Estimated by a model fitted to DFT

Compound; Method; Remark; Work of separation [J/m²]
Fm-3m ScSb (100)/Pm-3m KMgF3 (100) interface; ML-r2SCAN+rVV10; this method failed a lab check: work of separation; 0.47
I41md TaAs (103)/Cmcm YGe3 (001) interface; ML-r2SCAN+rVV10; -; 1.68
I4/mcm CuAl2(101) on P63/mmc LiO(10-10); ML-r2SCAN+rVV10; this method failed a lab check: work of separation; 4.56
P42/mnm SnO2 (101)/P4/mmm Ca3BN3 (110) interface; ML-r2SCAN+rVV10; -; 1.37